Surrogate-model predictions for materials that may not exist:

Calculations on Ca6Ge2ON (Fm-3m) with ML-r2SCAN yield a heat of formation of -1.32 eV atom⁻¹. Calculations on Hf3Zn2Al (P4/mmm) with ML-r2SCAN yield a free-carrier plasma frequency of 3.78 eV. Calculations on the Sn self-interstitial (Sn_{i}) in Ca6SnO8 (Fm-3m) with ML-r2SCAN with HSE06 band edges (remark: further charges may be stable) yield a (0/-1) level relative to the valence band maximum of 4.48 eV. With ML-r2SCAN, we obtain for FrBiO3 (F222) an effective mass of electrons of 0.56 m0. With ML-r2SCAN with HSE06 band edges, we obtain for c-BN(001) covered by Co2Si (remark: this method failed a lab check) a Schottky barrier Φ_n of 3.47 eV. Calculations on amorphous Y43Al32Ti25 oxide with ML-r2SCAN+rVV10 (remark: a learned potential made the glass) yield a Young's modulus (Y) of 123 GPa. Calculations on crystalline Ru3Ti on amorphous Al2O3 with 4.5 O/nm² between them with ML-r2SCAN (remark: a learned potential made the glass; this method failed a lab check) yield a gate electrode EWF of 4.79 eV. With ML-r2SCAN+rVV10, we obtain for PtIn2(110) (Fm-3m)/ThP(100) (Fm-3m) (remark: this method failed a lab check) a W_sep of 1.54 J/m^2. With ML-r2SCAN, we obtain for NaLiZnCdSb2 (Cc) an ε_∞ of 13.1. Calculations on the Mg2Sn2As3P(11-1) surface (C2) with ML-r2SCAN+rVV10 yield a γ_surf of 0.81 J/m^2. Calculations on CaF2(111) (Fm-3m)/Ca2Ga2O5(010) (Ima2) with ML-r2SCAN+rVV10 (remark: this method failed a lab check) yield a W_sep of 1.22 J/m^2. Calculations on the (110) surface plane of manganese metagermanate (MnGeO3) (P21/c) with ML-r2SCAN+U yield a γ_surf of 0.84 J/m^2.